# Machine-learning estimates for possibly hypothetical materials (not calculations)

1. rhombohedral Cs₃Np₂Cl₉ (R-3c): ML-r2SCAN+U+rVV10 hole effective mass 20 mₑ
2. KAuI4O12 (P-1): ML-r²SCAN hole effective mass 8 mₑ
3. BaSrCa2Sb2O (I4mm): ML-r2SCAN+rVV10 hole effective mass 0.3 mₑ
4. trigonal LaAcO₂S (P3m1): ML-r2SCAN, averaged at 300 K, over all directions average effective mass of holes 1.8 mₑ
5. tetragonal K₂PdH₄ (P4₂/mnm): ML-r²SCAN hole effective mass 23 mₑ
6. VB2Sb2WO11 (P21/c): ML-r²SCAN hole effective mass 14 mₑ
7. monoclinic CsAgGeSe₃ (P2₁/m): ML-r2SCAN+rVV10 hole effective mass 1.1 mₑ
8. monoclinic Tl₂Se₃ (dithallium triselenide) (Cc): ML-r²SCAN hole effective mass 0.9 mₑ
9. Li2NiBO4 (I-4): ML-r²SCAN hole effective mass 4 mₑ
10. Fr2RbAsPBr9 (P-1): ML-r2SCAN+rVV10 hole effective mass 2.7 mₑ
11. SrSiH6 (R-3m): ML-r²SCAN hole effective mass 0.8 mₑ
12. Tl2PbSiS4 (P21/c): ML-r2SCAN+rVV10 hole effective mass 1.1 mₑ